A fitted model's guesses for real and hypothetical materials (not simulated directly):

When CuGa2AsTe2 (space group I-4m2, No. 119) is calculated with ML-DFT (r2SCAN), the vibrational free energy (1000 K) is -435 meV/atom.